TeMg2 in #194 was studied in ML-DFT-r2SCAN, where its phonon-limited resistivity at 300 K equals 40.3 μΩ cm.

Fe48NiGe15 in #160 was studied in ML-DFT-r2SCAN, where its phonon-limited resistivity at 300 K equals 42.4 μΩ cm.

Sc8Sb5 in R-3m was studied in ML-DFT-r2SCAN, where its phonon-limited resistivity at 300 K equals 89 μΩ cm.

CeCs in Pm-3m was studied in ML-DFT-r2SCAN, where its phonon-limited resistivity at 300 K equals 54 μΩ cm.

Within ML-DFT-r2SCAN, GdPa7ZnSi4C7 in #139 is found to have a phonon-limited resistivity at 300 K of 63 μΩ cm.

Within ML-DFT-r2SCAN, Ni3RuPt in #2 is found to have a phonon-limited resistivity at 300 K of 21.8 μΩ cm.

Within ML-DFT-PBEsol, HfNi3 in #221 is found to have a phonon-limited resistivity at 300 K of 11.5 μΩ cm.

Within ML-DFT-PBEsol, ScCo2Ge2 in #139 is found to have a phonon-limited resistivity at 300 K of 17.8 μΩ cm.

Dy3Y2Zn2Ga5Hg3 in #81 was studied in ML-DFT-r2SCAN, where its phonon-limited resistivity at 300 K equals 38.5 μΩ cm.

BaAg2Fe in #166 was studied in ML-DFT-r2SCAN, where its phonon-limited resistivity at 300 K equals 32.7 μΩ cm.

TlInP4Pd3Rh6 in P-6m2 was studied in ML-DFT-r2SCAN, where its phonon-limited resistivity at 300 K equals 40.7 μΩ cm.

Y2Cu7Si3 in #10 was studied in ML-DFT-r2SCAN, where its phonon-limited resistivity at 300 K equals 15.9 μΩ cm.

Within ML-DFT-PBEsol, Mn2FeNi5Si2 in #143 is found to have a phonon-limited resistivity at 300 K of 38.7 μΩ cm.

Within ML-DFT-r2SCAN, Ba2IrAgN in #164 is found to have a phonon-limited resistivity at 300 K of 18.4 μΩ cm.

Within ML-DFT-r2SCAN, Ta5AlB10O in #99 is found to have a phonon-limited resistivity at 300 K of 18.7 μΩ cm.

Within ML-DFT-r2SCAN, Y3Sn26Ge9 in #43 is found to have a phonon-limited resistivity at 300 K of 118 μΩ cm.

TiNiAs2 in Pnma was studied in ML-PBEsol + spin-orbit coupling, where its phonon-limited resistivity at 300 K equals 45.1 μΩ cm.

LaYAl5Ir in C2/m was studied in ML-DFT-r2SCAN, where its phonon-limited resistivity at 300 K equals 31.9 μΩ cm.

Within ML-DFT-r2SCAN, La6Nb3As4Se4 in #72 is found to have a phonon-limited resistivity at 300 K of 92 μΩ cm.

Within ML-DFT-PBEsol, Zr5Sb3 in P4/nmm is found to have a phonon-limited resistivity at 300 K of 61 μΩ cm.

Within ML-DFT-r2SCAN, Mg4IrCu in #97 is found to have a phonon-limited resistivity at 300 K of 17.2 μΩ cm.

Within ML-DFT-r2SCAN, Pt4Ge in #127 is found to have a phonon-limited resistivity at 300 K of 24.2 μΩ cm.

Within ML-DFT-r2SCAN, Ca2PdSi3 in #69 is found to have a phonon-limited resistivity at 300 K of 30.4 μΩ cm.

Within ML-DFT-r2SCAN, Hf2Ti2Pd2N3 in #164 is found to have a phonon-limited resistivity at 300 K of 48 μΩ cm.

Within ML-PBEsol + spin-orbit coupling, SrInP in #129 is found to have a phonon-limited resistivity at 300 K of 40.7 μΩ cm.

CrIrPt2 in #123 was studied in ML-DFT-r2SCAN, where its phonon-limited resistivity at 300 K equals 10.9 μΩ cm.

Ag4AsSe5 in #79 was studied in ML-DFT-r2SCAN, where its phonon-limited resistivity at 300 K equals 59 μΩ cm.

GaNi3 in P63/mmc was studied in ML-DFT-r2SCAN, where its phonon-limited resistivity at 300 K equals 13.6 μΩ cm.

SrYSc4Bi4Te2 in #156 was studied in ML-DFT-r2SCAN, where its phonon-limited resistivity at 300 K equals 35.7 μΩ cm.

Y4CN3 in #166 was studied in ML-DFT-r2SCAN, where its phonon-limited resistivity at 300 K equals 51 μΩ cm.

Within ML-DFT-PBEsol, Ag2TiIn in Fm-3m is found to have a phonon-limited resistivity at 300 K of 30.7 μΩ cm.

Y2FeSi in #38 was studied in ML-DFT-PBEsol, where its phonon-limited resistivity at 300 K equals 112 μΩ cm.